NaAgCl2 (R-3m), Ta(Ag) defect
functional: an ML model of the study of a defect (r2SCAN, against HSE06's band edges, with one trapped carrier's self-interaction removed)
remark: further charges may be stable
defect's formation energy in mid-gap, under the growth that favours it: 3.72 eV

KDy(CO3)2 (C2/c), Mg(Dy) defect, growth conditions giving the lowest defect formation energy
functional: ML-r2SCAN with HSE06 band edges
remark: further charges may be stable
formation energy with Fermi level in mid gap: -0.07 eV